# Neural-network predictions for real and hypothetical materials (not calculations)

an ML model of a learned potential run on amorphous 68.3MgO–15.2Al₂O₃–6.7Sc₂O₃–9.8SiO₂ (mol%) finished: density = 3.0 g/cm³
ML-r2SCAN meta-GGA run on Cr₂ZnGe (No. 225), (111) facet finished: surface energy = 1.2 J/m2
ML-r2SCAN+rVV10 with HSE06 band edges run on Si(100) (Fd3̄m) covered by KMgF₃(100) (Pm3̄m), lattice match 3 finished: valence offset (film less substrate) = -5.5 eV
ML-r2SCAN meta-GGA run on Y₄Pt (No. 139) finished: predicted band gap = 0.0 eV
ML-r2SCAN with HSE06 band edges run on Ca₃ScTlZn₃Se₈ (No. 164), vacancy on the Se sublattice, growth conditions giving the lowest defect formation energy (remark: further charges may be stable) finished: formation energy with Fermi level in mid gap = 2.5 eV
ML-r2SCAN+rVV10 run on Rb₅GeAs₃ (No. 62) finished: mean electron effective mass = 1.3 m_e
ML-r2SCAN meta-GGA run on Hf₇Mg₈Al₁₆WN₃₂ (No. 1) finished: bulk modulus = 178 GPa
ML-r2SCAN+rVV10 with HSE06 band edges run on Al(111) on ZnO(11−20) (wurtzite structure) finished: electron barrier = -0.3 eV